entry: Cd$_{3}$Ru$_{2}$ [P4$_{1}$32, No. 213] | ML-estimated average atomic volume | 17.57 Å³

Mg$_{7}$Ga is characterized by an ML-estimated melting point T_m of 758 K.